Surrogate-model predictions

{"compound": "monoclinic Ni3Sn4(100) on top of rhombohedral NaTlO2(10-14)", "method": "surrogate r2SCAN+rVV10", "remark": "this method failed a lab check: work of separation", "work of interfacial separation [J m-2]": 1.47}
{"compound": "cubic SrHg(100) on top of hexagonal NbN(10-12)", "method": "surrogate r2SCAN+rVV10", "work of interfacial separation [J m-2]": 2.25}
{"compound": "MgCu2-type YNi2(100) on top of cubic LuRh2(110)", "method": "surrogate r2SCAN+rVV10", "work of interfacial separation [J m-2]": 3.56}
{"compound": "corundum-type Cr2O3(0001) on top of cubic SrF2(111)", "method": "surrogate r2SCAN+rVV10", "work of interfacial separation [J m-2]": 0.82}
{"compound": "body-centered cubic Ta(100) on top of orthorhombic antiperovskite Ba3GeO(010)", "method": "surrogate r2SCAN+rVV10", "remark": "this method failed a lab check: work of separation", "work of interfacial separation [J m-2]": 1.25}
{"compound": "cubic ZrC(100) on top of orthorhombic SrH2(100)", "method": "surrogate r2SCAN+rVV10", "remark": "this method failed a lab check: work of separation", "work of interfacial separation [J m-2]": 1.27}
{"compound": "cubic pyrochlore Ca2Ta2O7(100) on top of orthorhombic inverse perovskite Sr3SiO(010)", "method": "surrogate r2SCAN+rVV10", "work of interfacial separation [J m-2]": 2.65}
{"compound": "In(101) bonded to rutile-type SnO2(101)", "method": "surrogate r2SCAN+rVV10", "remark": "this method failed a lab check: a work of adhesion's change between two substrates", "work of separation (WoS) [J m-2]": 1.35}
{"compound": "marcasite-type NiSb2(110) on top of cubic MgAl2O4(100)", "method": "surrogate r2SCAN+rVV10", "remark": "this method failed a lab check: work of separation", "work of interfacial separation [J m-2]": 1.17}
{"compound": "cubic TiRu(110) on top of chalcopyrite AgGaTe2(101)", "method": "surrogate r2SCAN+rVV10", "remark": "this method failed a lab check: work of separation", "work of interfacial separation [J m-2]": 2.24}
{"compound": "tetragonal Ta2Se(001) on top of trigonal Ta2C(01-11)", "method": "surrogate r2SCAN+rVV10", "work of interfacial separation [J m-2]": 1.23}
{"compound": "tetragonal Ta2Ni(101) on top of tetragonal Pt2Si(100)", "method": "surrogate r2SCAN+rVV10", "work of interfacial separation [J m-2]": 4.59}
{"compound": "A15 Cr3Si(111) on top of hexagonal La(0001)", "method": "surrogate r2SCAN+rVV10", "work of interfacial separation [J m-2]": 3.28}
{"compound": "NaCl-type KH(110) on top of orthorhombic InS(100)", "method": "surrogate r2SCAN+rVV10", "work of interfacial separation [J m-2]": 0.88}
{"compound": "P-3m1 PtTe2(0001) on Cmcm ZrTe5(010)", "method": "surrogate r2SCAN+rVV10", "work of interfacial separation [J m-2]": 0.27}
{"compound": "Ccce AuSn4(010) on Pm-3m SrMg(100)", "method": "surrogate r2SCAN+rVV10", "work of interfacial separation [J m-2]": 1.58}
{"compound": "cubic GaSb(111)A on top of orthorhombic MgB4(100)", "method": "surrogate r2SCAN+rVV10", "work of interfacial separation [J m-2]": 0.82}
{"compound": "hexagonal Re(0001) on top of hexagonal Hf3Al3C5(0001)", "method": "surrogate r2SCAN+rVV10", "work of interfacial separation [J m-2]": 3.74}
{"compound": "Ga(010) bonded to rock salt-type NbN(110)", "method": "surrogate r2SCAN+rVV10", "remark": "this method has passed no lab check, and failed one on pairs that react", "work of separation (WoS) [J m-2]": 2.56}
{"compound": "Pd(001) bonded to ζ-Fe2N-type V2C(111)", "method": "surrogate r2SCAN+rVV10", "remark": "this method has passed no lab check, and failed one on pairs that react", "work of separation (WoS) [J m-2]": 4.22}
{"compound": "cubic Nb3Sn(100) on top of face-centered cubic Au(111)", "method": "surrogate r2SCAN+rVV10", "work of interfacial separation [J m-2]": 3.15}
{"compound": "Zn(0001) bonded to rutile-type SnO2(101)", "method": "surrogate r2SCAN+rVV10", "remark": "this method failed a lab check: a work of adhesion's change between two substrates", "work of separation (WoS) [J m-2]": 1.35}
{"compound": "orthorhombic PtSi(100) on top of hexagonal Pt2B(10-10)", "method": "surrogate r2SCAN+rVV10", "work of interfacial separation [J m-2]": 3.06}
{"compound": "hexagonal Hf(0001) on top of orthorhombic BaCO3(001)", "method": "surrogate r2SCAN+rVV10", "remark": "this method failed a lab check: work of separation", "work of interfacial separation [J m-2]": 1.01}